Estimated by a model fitted to DFT

1. InGaZnO4 (P2/m), Sb_In substitutional defect and the Nb-on-Zn substitution on neighbouring sites, an ordered alloy: ML-HSE06 energy released by the reaction Nb_Zn(+1) + Sb_In(+2) → Nb_Zn–Sb_In(+3) -0.5 eV
2. fluorite CaF2, interstitial Au atoms in charge state +1: ML-r2SCAN activation energy for migration 1.32 eV
3. GeO2, B interstitial, q = +1, rutile: ML-r2SCAN rate-limiting migration barrier 1.24 eV
4. theta-Al2O3 (C2/m), Ni replacing an Al atom paired with P replacing an Al atom: estimated HSE06 reaction energy gain for Ni_Al(-2) + P_Al(0) → Ni_Al–P_Al(-2) 0.64 eV
5. ZrSiO4 (I41/amd), Lu on Si's site next to Ti on Si's site: ML-predicted HSE06 (remark: shallow levels aren't counted) CBM-referenced depth of ε(0/-1) 5.39 eV
6. monoclinic HfO2 (P21/c), single Y atom replacing Hf directly beside the In_Hf substitutional defect: ML-HSE06 binding energy evaluated at the host's own trapped hole's level 0.85 eV
7. bulk 2H-WSe2, complex of La replacing a W atom and a Se vacancy: ML-estimated HSE06 equilibrium binding energy at mid-gap 0.85 eV
8. 2H-WS2 (P63/mmc), Zr atom occupying a W site beside Be in place of one W atom: ML-predicted HSE06 binding energy of the 0 complex 0.84 eV
9. wurtzite AlN (P63mc), Fe_Al-Ta_Al complex: ML-estimated HSE06 binding energy of the pair in charge state +1 1.45 eV
10. Pt, In_Pt–V_Pt pair, fcc: estimated r2SCAN migration energy 1.62 eV
11. cubic Sc2O3 (Ia-3), 1NN complex of the Sb_Sc substitutional defect with the Ni-on-Sc substitution: surrogate HSE06 binding energy of the pair in charge state +3 -0.24 eV
12. diamond cubic Si (Fd-3m), nearest-neighbour configuration of Si at an interstitial site and an interstitial Li atom: estimated HSE06 binding energy (Fermi level at the conduction band's bottom) 1.42 eV
13. monoclinic ZrO2, complex of lithium in place of one zirconium atom and a Cu_i interstitial: ML-HSE06 neutral-state association energy 6.56 eV
14. BN (F-43m), interstitially diffusing Ge, q = +2, zinc-blende: estimated r2SCAN hopping barrier for long-range diffusion 2.8 eV
15. 3C-SiC, vacancy-assisted S on C sites (with V_C) in the +2 charge state: ML-HSE06 migration barrier 5.35 eV
16. wurtzite GaN (P63mc), W_Ga-K_i pair: ML-estimated HSE06 (remark: shallow levels aren't counted) transition level below conduction band (+3/+2) 1.82 eV
17. β-Ga2O3 (C2/m), complex of a Re atom occupying a Ga site and a missing Ga atom: ML-estimated HSE06 reaction energy gain for Re_Ga(+2) + v_Ga(-1) → Re_Ga–v_Ga(+1) 2.63 eV
18. rhombohedral LaAlO3 (R-3c), Sc on La's site next to interstitial Cu: ML-predicted HSE06 (remark: shallow levels aren't counted) ε(+2/+1) above the valence band maximum 2.37 eV
19. anatase TiO2, 1NN complex of substitutional B on the Ti site with Be at a site normally held by Ti: estimated HSE06 binding energy (positive if they attract) (between neutral defects) 0.97 eV
20. zinc-blende AlAs, 1NN complex of a single Zn atom replacing Al with a single C interstitial: estimated HSE06 fixed-charge binding energy for Zn_Al(-1) + C_i(+2) → Zn_Al–C_i(+1) 1.19 eV
21. 2H-MoS2 (P63/mmc), fluorine substituting for sulfur paired with a rhenium atom occupying a molybdenum site: ML-HSE06 (remark: shallow levels aren't counted) +1/0 level relative to the VBM 0.53 eV
22. bixbyite In2O3 (Ia-3), nearest-neighbor pair of interstitial Cu and Ga at an In site: surrogate HSE06 (remark: shallow levels aren't counted) +2/+1 charge-state transition energy above the VBM 1.56 eV
23. hexagonal La2O3 (P-3m1), Fe on La's site next to Se on O's site: ML-HSE06 (remark: shallow levels aren't counted) ε(+2/0) referenced to the valence band edge 1.79 eV
24. alpha-quartz SiO2 (P3221), Sb replacing a Si atom next to a Cu atom at an interstitial site: ML-estimated HSE06 (remark: shallow levels aren't counted) energy of the 0/-2 transition above the valence band top 6.75 eV
25. zinc-blende BAs, As on the B sublattice with Mg substituting for B as its nearest neighbour: surrogate HSE06 (remark: shallow levels aren't counted) ε(0/-1) above the valence band maximum 1.63 eV
26. cubic Y2O3 (Ia-3), C on O's site next to interstitial O: ML-estimated HSE06 (remark: shallow levels aren't counted) transition level above valence band (-2/-4) 4.56 eV
27. MgO (Fm-3m), nearest-neighbour configuration of an extra Cr atom between lattice sites and substitutional Re on the Mg site: ML-estimated HSE06 (remark: shallow levels aren't counted) transition level above valence band (+1/0) 4.87 eV
28. tetragonal SrTiO3 (I4/mcm), first-neighbour pair formed by N on the O sublattice and an extra Cr atom between lattice sites: ML-estimated HSE06 neutral-state association energy 2.01 eV
29. Hf0.5Zr0.5O2 in hafnia's polar orthorhombic form, with Hf and Zr in alternate (001) planes, nearest-neighbor pair of zinc substituting for zirconium and hafnium in place of one zirconium atom: surrogate HSE06 (remark: shallow levels aren't counted) +1/0 level, VBM-referenced 0.61 eV
30. litharge-type SnO, S_O-V_O complex: ML-HSE06 pair binding energy for a Fermi level at the conduction band's bottom 0.21 eV
31. diamond-cubic Ge (Fd-3m), P on Ge's site next to interstitial vanadium (V, which isn't a vacancy): ML-estimated HSE06 (remark: shallow levels aren't counted) donor level (+1/0) above Ev 0.55 eV
32. SiGe, ordered as zinc blende (the real alloy is random), I_i in charge state -1: surrogate HSE06 energy barrier for diffusion (excluding formation) 1.47 eV